Approximate values from a learned model for real and hypothetical materials (not first-principles results).

Calculations on CsK2AlP4S10 (No. 4) with ML-r2SCAN+rVV10 yield a predicted hydrostatic deformation potential of the lowest direct gap (dE/d ln V) of 0.45 eV.
With ML-DFT-HSE06, we obtain for K5VSiS6 (P1) a predicted smallest same-k valence-to-conduction gap with SOC of 2.59 eV.